Surrogate-model predictions

GdAlO₃(001) on a hexagonal CdSe(112̄0) substrate
functional: surrogate r2SCAN+rVV10
work per unit area to separate the interface into two free surfaces: 0.47 J/m2

Pnma TcP3(100) on I-42d CuGaS2(103)
functional: surrogate r2SCAN+rVV10
work per unit area to separate the interface into two free surfaces: 1.17 J/m2

Nb₃B₂(100) on a NbRu(111) substrate
functional: surrogate r2SCAN+rVV10
work per unit area to separate the interface into two free surfaces: 5.34 J/m2

TiN(100) on a HoHg(110) substrate
functional: surrogate r2SCAN+rVV10
work per unit area to separate the interface into two free surfaces: 1.82 J/m2

FeNi₃(110) on a CuGaO₂(011̄2) substrate
functional: surrogate r2SCAN+rVV10
remark: this method failed a lab check: work of separation
work per unit area to separate the interface into two free surfaces: 1.72 J/m2

TiSe₂(0001) on a Ru₂Si(010) substrate
functional: surrogate r2SCAN+rVV10
work per unit area to separate the interface into two free surfaces: 1.33 J/m2

CuSe₂(010) on a NaNO₃(101̄1) substrate
functional: surrogate r2SCAN+rVV10
remark: this method failed a lab check: work of separation
work per unit area to separate the interface into two free surfaces: 0.21 J/m2

Fm-3m MgO(100) on P-6m2 InSe(0001)
functional: surrogate r2SCAN+rVV10
work per unit area to separate the interface into two free surfaces: 0.3 J/m2

MgAg(110) on a TiN(100) substrate
functional: surrogate r2SCAN+rVV10
work per unit area to separate the interface into two free surfaces: 1.16 J/m2

MgAg(110) on a Li₂Se(110) substrate
functional: surrogate r2SCAN+rVV10
remark: this method failed a lab check: work of separation
work per unit area to separate the interface into two free surfaces: 0.73 J/m2

Nb₃Au(100) on a Ta₂B(001) substrate
functional: surrogate r2SCAN+rVV10
work per unit area to separate the interface into two free surfaces: 4.52 J/m2

ScSb(100) on a WC(112̄0) substrate
functional: surrogate r2SCAN+rVV10
work per unit area to separate the interface into two free surfaces: 2.24 J/m2

Cmcm NiB(010) on P3121 BaZnO2(10-10)
functional: surrogate r2SCAN+rVV10
remark: this method failed a lab check: work of separation
work per unit area to separate the interface into two free surfaces: 1.33 J/m2

R-3m Ba3V2O8(0001) on Pca21 ZrO2(210)
functional: surrogate r2SCAN+rVV10
work per unit area to separate the interface into two free surfaces: 0.95 J/m2

interface between Pt₃Sn(111) and ReB₂(112̄0) (rhenium diboride type)
functional: surrogate r2SCAN+rVV10
remark: this method has passed no lab check, and failed one on pairs that react
reversible work per unit area to separate the interface into two free surfaces: 3.91 J/m2

Ti₃Al(101̄0) on a Tm(101̄1) substrate
functional: surrogate r2SCAN+rVV10
work per unit area to separate the interface into two free surfaces: 2.98 J/m2

Pmmn Cu3Al(001) on C2/c BiVO4(11-1)
functional: surrogate r2SCAN+rVV10
remark: this method failed a lab check: work of separation
work per unit area to separate the interface into two free surfaces: 1.14 J/m2

MoSi₂(001) on a NbPd₃(112) substrate
functional: surrogate r2SCAN+rVV10
work per unit area to separate the interface into two free surfaces: 3.87 J/m2

InSe(0001) [P6₃/mmc] on a BaSiO₃(001) substrate
functional: surrogate r2SCAN+rVV10
work per unit area to separate the interface into two free surfaces: 0.27 J/m2

Pm-3n V3Sb(110) on Fddd TiSi2(010)
functional: surrogate r2SCAN+rVV10
work per unit area to separate the interface into two free surfaces: 5.13 J/m2

interface between K(110) and NbB(111) (CrB type)
functional: surrogate r2SCAN+rVV10
remark: this method has passed no lab check, and failed one on pairs that react
reversible work per unit area to separate the interface into two free surfaces: 0.98 J/m2

RuAl(111) on a NiMnSb(111) substrate
functional: surrogate r2SCAN+rVV10
work per unit area to separate the interface into two free surfaces: 5.72 J/m2

CdBr₂(0001) on a Ge(110) substrate
functional: surrogate r2SCAN+rVV10
work per unit area to separate the interface into two free surfaces: 0.21 J/m2

P63/mmc Zr(10-10) on Fd-3m ScNi2(111)
functional: surrogate r2SCAN+rVV10
work per unit area to separate the interface into two free surfaces: 4.16 J/m2